Estimates for ideal, clean interfaces

| crystal | method | remark | work of separation [J/m²] |
|---|---|---|---|
| Fm-3m NiSi2(111) on Im-3m K(111) | ML-predicted r²SCAN+rVV10 | - | 1.06 |
| Aea2 Si2CN4(100)/P42/mnm GeO2(100) | ML-predicted r²SCAN+rVV10 | - | 1.64 |
| I4/mmm Pt2Si(112)/I41/amd Mg2NF(001) | ML-predicted r²SCAN+rVV10 | this method failed a lab check: work of separation | 1.32 |
| Fm-3m ScS(100) on Pca21 ZrO2(110) | ML-predicted r²SCAN+rVV10 | this method failed a lab check: work of separation | 1.78 |
| Fd-3m HfW2(100)/Im-3m Li(100) | ML-predicted r²SCAN+rVV10 | - | 2.39 |
| Fd-3m LiZn(100)/P63/mmc BN(0001) | ML-predicted r²SCAN+rVV10 | this method failed a lab check: work of separation | 0.34 |
| Pt3Sn(111)/anatase-type TiO2(001) interface | ML-predicted r²SCAN+rVV10 | this method failed a lab check: a work of adhesion's change between two substrates | 0.89 |
| Fm-3m Th(100) on Pmn21 TaIrTe4(001) | ML-predicted r²SCAN+rVV10 | - | 1.45 |
| Ce(001)/tetragonal zirconia-type ZrO2(001) interface | ML-predicted r²SCAN+rVV10 | this method failed a lab check: a work of adhesion's change between two substrates | 1.89 |
| I4/mmm HfH2(112)/F-43m InAs(110) | ML-predicted r²SCAN+rVV10 | this method failed a lab check: work of separation | 1.23 |
| P63/mmc Ti2GaC(0001)/R-3m AgScO2(01-12) | ML-predicted r²SCAN+rVV10 | this method failed a lab check: work of separation | 3.46 |
| Fm-3m MgSe(100)/F-43m AlP(100) | ML-predicted r²SCAN+rVV10 | - | 1.16 |
| F-43m GaP(100) on I-4 ZnGa2Te4(100) | ML-predicted r²SCAN+rVV10 | - | 1.25 |
| P63/mmc Re(10-10) on Fm-3m SrF2(110) | ML-predicted r²SCAN+rVV10 | this method failed a lab check: work of separation | 0.62 |
| Fm-3m Al(100) on P4/mmm MnPd(110) | ML-predicted r²SCAN+rVV10 | - | 3.33 |
| Pm-3n V3Sn(100)/I4/mmm Ca4As2O(001) | ML-predicted r²SCAN+rVV10 | this method failed a lab check: work of separation | 1.37 |
| Pm-3m TmAu(100)/Fm-3m Rb2O(111) | ML-predicted r²SCAN+rVV10 | this method failed a lab check: work of separation | 0.74 |
| I4/mcm Pt3Ge(211)/Pm-3m VIr3(110) | ML-predicted r²SCAN+rVV10 | - | 4.58 |
| Im-3m V(100) on R3c LiTaO3(11-20) | ML-predicted r²SCAN+rVV10 | this method failed a lab check: work of separation | 2.49 |
| Immm CsO(011) on Pna21 CdP2(100) | ML-predicted r²SCAN+rVV10 | - | 0.27 |
| P213 FeSi(110)/F-43m SiGe(110) | ML-predicted r²SCAN+rVV10 | - | 2.95 |
| P6/mmm LaGa2(10-11)/R-3m Al4C3(0001) | ML-predicted r²SCAN+rVV10 | this method failed a lab check: work of separation | 1.17 |
| Pm-3m TbHg(111)/Fm-3m LaSe(100) | ML-predicted r²SCAN+rVV10 | - | 1.43 |
| Pm-3m CoGa(110)/Im-3m Li(110) | ML-predicted r²SCAN+rVV10 | - | 2.05 |
| Pm-3m Fe4N(110)/Pm-3m ThRh3(100) | ML-predicted r²SCAN+rVV10 | - | 4.68 |
| Pt3Sn(111)/rutile-type SiO2(110) interface | ML-predicted r²SCAN+rVV10 | this method failed a lab check: a work of adhesion's change between two substrates | 0.63 |
| P63/mmc Nb2GaC(0001)/Fd-3m ScNi2(111) | ML-predicted r²SCAN+rVV10 | - | 4.79 |
| P63/mmc Nd(0001)/Pm-3m HfRu(111) | ML-predicted r²SCAN+rVV10 | - | 3.46 |
| Fm-3m Pd(100)/Pnnm CuSe2(010) | ML-predicted r²SCAN+rVV10 | - | 2.17 |
| Ir(001)/Sr-terminated SrHfO3(101) interface | ML-predicted r²SCAN+rVV10 | this method failed a lab check: a work of adhesion's change between two substrates | 1.36 |
| I4/mcm Mo5Si3(101)/I41/amd SrCu2O2(100) | ML-predicted r²SCAN+rVV10 | this method failed a lab check: work of separation | 2.07 |
| Fm-3m Cu(111)/P63/mmc Na3P(10-10) | ML-predicted r²SCAN+rVV10 | this method failed a lab check: work of separation | 0.93 |